Wherever a method is named below, the value is a machine-learned estimate of what it would give, not a calculation or measurement. Some random noise has been added.

For a system consisting of the Al-on-Si substitution at an interface site in the amorphous La0.9Ga0.1O1.5/SiGe(001) stack (remark: an idealized interface; a learned potential made the glass), the ML-estimated r2SCAN bulk-to-interface segregation energy is -0.5 eV.
Checked the ML-estimated HSE06 association energy (energy released on pairing, with all species neutral) for Ta at an interstitial site and S substituting for Si in adjacent positions in the SiGe, ordered as zinc blende (the real alloy is random) lattice and got 1.21 eV.
For the binding energy (drop in energy from two distant neutral defects to one neutral pair) of the As-on-O substitution and substitutional Se on the O site on neighbouring sites in GeO2 (P3121), ML-estimated HSE06 yields 0.2 eV.
System: a layer of Pt(001) on a substrate of wolframite-type InTaO4(010) with 14.1 atoms/nm² of Ti sandwiched between them (remark: this method failed a lab check: a work of adhesion's change between two substrates); functional: ML-estimated r2SCAN+rVV10; work of separation (relaxed separated slabs minus the joined interface, per unit area, with the impurity on its preferred side): 3.5 J/m2.
For a system consisting of the Cu(001)/baddeleyite-type HfO2(-111) interface after the addition of 5.7 atoms/nm² of B (remark: not checked against measurements), the ML-estimated r2SCAN work of separation (relaxed, with the impurity staying on whichever surface gives the lower energy) is 1.0 J/m2.
The short answer is that the ML-estimated HSE06 pair binding energy for In substituting for Ge adjacent to Sc substituting for Ge in SiGe (remark: all defects neutral) is 0.14 eV.
ML-estimated r2SCAN puts the interfacial segregation energy (energy at the preferred interface site, taking the semiconductor interior as zero) for the Ge_Si substitutional defect in the interfacial region of Pd2Ge/Si(111) (remark: an idealized interface) at 0.4 eV.
The table lists the ML-estimated r2SCAN segregation energy (dopant energy at the best interface site minus that inside the semiconductor) for Cr at an interstitial site at the Si(111) face beneath a layer of Hf3Si2 (remark: an idealized interface) as -2.3 eV.
The ML-estimated r2SCAN+rVV10 prediction for the relaxed film-substrate work of separation of the CuAu(101)/Cu2O(111) (cuprite structure) junction incorporating 6.5 atoms/nm² of H (remark: this method failed a lab check: a work of adhesion's change between two substrates) is 1.36 J/m².
The entry for a single Mn atom replacing Ge and substitutional Sb on the Ge site on neighbouring sites in germanium (remark: all defects neutral) records the ML-estimated HSE06 pair binding energy as 1.62 eV.
For the segregation energy per dopant atom for an interface between Os and SiGe(001) containing the Li interstitial (remark: an idealized interface), the ML-estimated r2SCAN value is about -1.0 eV.
Our ML-estimated HSE06 estimate of the binding energy for the Cu interstitial and C at a site normally held by Si side by side in SiGe (remark: all defects neutral) is about -0.06 eV.
